Source of all values: a machine-learned model estimating the named method's output, not calculations or measurements. Some random noise has been added.

Using ML-estimated HSE06, we find that the defect-pair binding energy for a vacancy on the Ge sublattice adjacent to Re on the Ge sublattice in SiGe, ordered as zinc blende (the real alloy is random) (remark: all defects neutral) is 0.02 eV.
We consider a defect pair in litharge-type SnO with Si at a site normally held by Sn next to interstitial S, for which the ML-estimated HSE06 neutral complex binding energy is 2.39 eV.
We consider the Pt(001)/rutile-type IrO2(110) boundary decorated with 8.0e14 H atoms per square centimetre (remark: not checked against measurements), for which the ML-estimated r2SCAN work of separation is 0.8 J/m².
The total binding energy (fully separated minus clustered, neutral charge states throughout) for a monovacancy with one Sb and two Ga substituted in its first shell in germanium, according to ML-estimated HSE06, is 2.9 eV.
For As substituting for N and one vanadium atom in an interstitial position on neighbouring sites in wurtzite GaN, we find the ML-estimated HSE06 neutral-pair binding energy to be 1.3 eV.
The value we adopt for the ML-estimated r2SCAN relaxed interfacial work of separation of Cu(111) deposited over S at an areal density of 3.1 nm^-2 on orthorhombic perovskite-type LaGaO3(100) (remark: not checked against measurements) is about 0.7 J/m².
For N occupying one Si site where Nb meets Si(001) (remark: an idealized interface), the segregation energy at the ML-estimated r2SCAN level of theory is -2.3 eV.
The predicted total vacancy-dopant binding energy for a vacancy with two Ga and one In on neighbouring lattice sites in Ge (remark: all defects neutral), using ML-estimated HSE06, is 2.02 eV.
For the vanadium-on-Si substitution adjacent to F at an interstitial site in Si (Fd-3m), the neutral-pair binding energy (positive when the pair is more stable than its separate neutral parts) at the ML-estimated HSE06 level of theory is 1.9 eV.
As for Ag(001)/Ti-ended Ti2SC(0001) (211 MAX structure) with O at 11.9 atoms per nm² between film and substrate (remark: this method has passed no lab check, and failed one on pairs that react), the work of separation (relaxed, with the impurity staying on whichever surface gives the lower energy) with ML-estimated r2SCAN+rVV10 comes out at 1.2 J/m2.
For substitutional B on the Si site located at the Si(110)/Au boundary (remark: an idealized interface), the segregation energy per dopant atom at the ML-estimated r2SCAN level of theory is -0.53 eV.
Using ML-estimated HSE06, we find that the association energy (energy released on pairing, with all species neutral) for B occupying one In site as a nearest neighbour of the As_O substitutional defect in bixbyite In2O3 is 1.3 eV.
Density functional theory with ML-estimated HSE06 puts the pair stabilization energy (energy saved by combining two neutral defects into a neutral complex) for Sr substituting for B next to the Bi-on-N substitution in BN (P63/mmc) at about 3.7 eV.
Next is an extra Al atom between lattice sites and Cl at an interstitial site on neighbouring sites in Si, where ML-estimated HSE06 puts the neutral binding energy (referenced to the two isolated neutral defects, positive if pairing is favoured) at about 0.9 eV.
As for Ta(110) on wurtzite-type BeO(11-20) with 10.7 S atoms per square nanometre between them (remark: this method failed a lab check: a work of adhesion's change between two substrates), the work of separation after relaxation with ML-estimated r2SCAN+rVV10 comes out at about 0.4 J/m2.
The ML-estimated HSE06 trapping energy (energy released when the neutral cluster binds one more neutral interstitial) for a single O interstitial bound to a dopant-vacancy complex of composition Se3V in Si (Fd-3m) is 0.98 eV.
The value we adopt for the ML-estimated r2SCAN+rVV10 relaxed work of separation (cost per unit area of detaching the film, with the impurity on the more favourable face) of a layer of Ta(110) on a substrate of Al2O3(11-20) (corundum structure) with 8.4 H atoms per square nanometre sandwiched between them (remark: this method failed a lab check: a work of adhesion's change between two substrates) is 1.77 J/m².
Result for one Al atom in place of a host Si atom sitting between the YGe film and the Si(110) surface (remark: an idealized interface), ML-estimated r2SCAN level, interfacial segregation energy (energy at the preferred interface site, taking the semiconductor interior as zero): -0.58 eV.
